The following values are all machine-learning estimates of the named functional's results, rather than calculations or measurements. Some random noise has been added.

The short answer is that the estimated r2SCAN+rVV10 relaxed work of separation for Ir(001) in contact with lithium niobate-type LiTaO3(10-10) across an interface containing a sheet density of 5.7e14 B atoms per cm² (remark: this method failed a lab check: a work of adhesion's change between two substrates) is about 2.0 J/m².
As for the 1NN complex of Te at a site normally held by As with the Ag_i defect in BAs, the association energy (energy released on pairing, with all species neutral) with estimated HSE06 comes out at -0.2 eV.
For a pair of adjacent defects in SiGe, ordered as zinc blende (the real alloy is random) comprising Sc substituting for Ge and Ag substituting for Si, estimated HSE06 gives the pair binding energy (energy of the isolated neutral defects minus that of the neutral pair) as about 1.7 eV.
For the first-neighbour pair formed by Ba occupying one Ge site and one Br atom in place of a host O atom in GeO2 (P42/mnm), the estimated HSE06 pairing energy (isolated neutral defects minus neutral pair, positive if bound) is about 3.6 eV.
This section concerns the nearest-neighbour configuration of one B atom adsorbed on the sheet and a single Re atom replacing Mo in monolayer MoS2, whose pair binding energy (neutral charge states, negative if unbound) in estimated HSE06 is 1.4 eV.
When Au at a site normally held by Ga directly beside the Ru-on-Ga substitution in wurtzite GaN is treated with estimated HSE06, the pair binding strength (energy by which the neutral pair lies below its separate neutral constituents) is about 1.57 eV.
Our estimated r2SCAN+rVV10 estimate of the relaxed work of separation for the Cd(0001)/scheelite-type BaWO4(001) junction incorporating O at a coverage of 0.20 ML (remark: this method failed a lab check: a work of adhesion's change between two substrates) is 0.6 J/m².
Going by estimated HSE06, the neutral-state binding energy for Ge on the Sn sublattice and the Pt-on-Sn substitution in adjacent positions in the SnO2 lattice should be -0.1 eV.
In this work, the segregation energy per dopant atom for an extra Na atom between lattice sites at the boundary between SiGe(001) and a film of Ir2Si (remark: an idealized interface) at the estimated r2SCAN level is about -1.1 eV.
Going by estimated HSE06, the binding energy (drop in energy from two distant neutral defects to one neutral pair) for a defect pair in Si with one Sc atom in place of a host Si atom next to Ga on a host lattice site should be 0.6 eV.
For silicon containing a single Zr interstitial and Co at an interstitial site as nearest neighbours, estimated HSE06 gives the pair stabilization energy (energy saved by combining two neutral defects into a neutral complex) as about 1.5 eV.
Q: What is the estimated HSE06 neutral complex binding energy for the P-on-O substitution immediately neighbouring the Sb_O substitutional defect in rock-salt MgO? A: 1.46 eV.
The estimated HSE06 functional places the neutral complex binding energy for interstitial Hf with a single Y atom replacing Si as its nearest neighbour in Si (Fd-3m) at 2.4 eV.
Our estimated HSE06 estimate of the binding energy (cost of moving the two defects far apart, all species neutral) for substitutional Sr adjacent to an extra vanadium atom between lattice sites in silicon is 2.6 eV.
